Estimated by a model fitted to DFT

| Crystal | Space group | Case | Theory | Remark | Result |
|---|---|---|---|---|---|
| cubic Y2O3 | Ia-3 | Hf on Y's site next to interstitial Cl | ML-predicted HSE06 | - | pairing energy (positive means attraction) for Hf_Y• + Cl_i′ ⇌ (Hf_Y-Cl_i)× 0.53 eV |
| germanium-I | - | K-Au pair (K_i–Au_Ge) | ML-predicted HSE06 | shallow levels aren't counted | (0/−) level's depth below the conduction band minimum 0.33 eV |
| anatase TiO2 | I41/amd | C on O's site next to a vacancy of Ti | ML-estimated HSE06 | shallow levels aren't counted | (4+/2+) level relative to the valence band maximum 1.54 eV |
| tungstenite (tungsten disulfide) | No. 194 | Mo-B pair (Mo_W–B_W) | ML-estimated HSE06 | shallow levels aren't counted | (0/−) level relative to the valence band maximum 0.21 eV |
| hexagonal lanthanum oxide | No. 164 | Te-P pair (Te_O–P_O) | ML-HSE06 | shallow levels aren't counted | (3+/+) level relative to the valence band maximum 2.47 eV |
| theta-alumina | - | Ti-Mg pair (Ti_Al–Mg_Al) | ML-predicted HSE06 | shallow levels aren't counted | (−/2−) level relative to the valence band maximum 6.31 eV |
| calcium fluoride | No. 225 | Ca-Si pair (Ca_i–Si_Ca) | ML-estimated HSE06 | shallow levels aren't counted | (4+/2+) level relative to the valence band maximum 5.6 eV |
| quartz (silica) | No. 154 | C-N pair (C_i–N_O) | surrogate HSE06 | - | pairing energy (positive means attraction) for N_O′ + C_i′′ ⇌ (N_O-C_i)′′′ -1.06 eV |
| zinc-blende ZnTe | - | Na-Mo pair (Na_i–Mo_Zn) | surrogate HSE06 | - | pairing energy (positive means attraction) for Mo_Zn× + Na_i• ⇌ (Mo_Zn-Na_i)• 0.18 eV |
| monoclinic HfO2 | P21/c | interstitial Cu next to interstitial Li | ML-predicted HSE06 | shallow levels aren't counted | (0/2−) level relative to the valence band maximum 5.6 eV |
| zinc-blende indium phosphide | No. 216 | Ni hopping between interstitial positions, +1 charge state | ML-r2SCAN | - | migration barrier 0.52 eV |
| rutile germanium dioxide | No. 136 | S hopping between interstitial positions, +2 charge state | estimated r2SCAN | - | migration barrier 1.37 eV |
| SiC | F-43m | Ta migration by the interstitial mechanism, 3C, charge 0 | ML-estimated HSE06 | - | migration barrier 1.76 eV |
| wurtzite zinc oxide | No. 186 | N–vacancy pair moving on the O sublattice, +3 charge state | ML-estimated r2SCAN | - | migration barrier 1.48 eV |
| hexagonal boron nitride | - | Zr-Li pair (Zr_B–Li_B) | surrogate HSE06 | shallow levels aren't counted | (0/−) level relative to the valence band maximum 2.08 eV |
| m-zirconia | - | W-Li pair (W_Zr–Li_Zr) | estimated HSE06 | - | pairing energy (positive means attraction) for Fermi level at the conduction band minimum -0.25 eV |